These calculated values have been blurred a little, so none is exact.

For the (O_N + V_N) complex in zinc-blende boron nitride (remark: O_N–v_N can rearrange into a lower defect; v_N can rearrange into a lower defect), the approximate hybrid DFT (HSE06) binding energy of the complex for Fermi level at the valence band maximum (energy cost of separating the pair) is -1.95 eV.
Turning to a vacancy of Zr next to interstitial H in monoclinic ZrO2 (P21/c) (remark: v_Zr can rearrange into a lower defect), the approximate hybrid DFT (HSE06) binding energy of the complex for Fermi level at the conduction band minimum (energy cost of separating the pair) amounts to -0.11 eV.
For a system consisting of S on C's site next to vanadium (V, which isn't a vacancy) on Si's site in 4H-SiC (P63mc), the approximate hybrid DFT (HSE06) binding energy of the complex for Fermi level at the valence band maximum (energy cost of separating the pair) is 0.64 eV.
Within approximate DFT (r2SCAN), the binding energy of the complex for F_O (q = +1) + Si_Hf (q = -1) ⇌ (F_O-Si_Hf) (q = 0) (energy cost of separating the pair) for the (F_O + Si_Hf) complex in monoclinic hafnium dioxide comes to about 0.6 eV.
Approximate hybrid DFT (HSE06) predicts the binding energy of the complex for Fermi level at the valence band maximum (energy cost of separating the pair) for the (Mn_Ga + V_N) complex in gallium mononitride (GaN) to be -0.68 eV.
Approximate DFT (r2SCAN) puts the binding energy of the complex for S_O (q = +2) + Fᵢ (q = 0) ⇌ (S_O-Fᵢ) (q = +2) (energy cost of separating the pair) for S on O's site next to interstitial F in monoclinic HfO2 (P21/c) (remark: S_O–F_i can rearrange into a lower defect; the host may rearrange around F_i(0); F_i can rearrange into a lower defect) at 2.19 eV.
At the approximate PBE0 level, the binding energy of the complex for F_O (q = +1) + Nb_Hf (q = -1) ⇌ (F_O-Nb_Hf) (q = 0) (energy cost of separating the pair) for the (F_O + Nb_Hf) complex in monoclinic hafnium dioxide (P2₁/c) is about 0.81 eV.
Applied to the (V_Ga + Hᵢ) complex in monoclinic gallia (remark: the host may rearrange around v_Ga–H_i(+1); v_Ga–H_i can rearrange into a lower defect; v_Ga can rearrange into a lower defect), approximate hybrid DFT (HSE06) gives the binding energy of the complex for V_Ga (q = 0) + Hᵢ (q = +1) ⇌ (V_Ga-Hᵢ) (q = +1) (energy cost of separating the pair) as 1.8 eV.
For reference, the approximate hybrid DFT (HSE06) binding energy of the complex for Fermi level at the valence band maximum (energy cost of separating the pair) for Sn on Si's site next to Sn on Si's site in alpha-quartz SiO2 (P3221) is 0.00 eV.
Property: binding energy of the complex for Al_Ge (q = -1) + Al_Ge (q = 0) ⇌ (Al_Ge-Al_Ge) (q = -1) (energy cost of separating the pair); system: the (Al_Ge + Al_Ge) complex in rutile germanium oxide; approximate hybrid DFT (HSE06) value: about 0.27 eV.
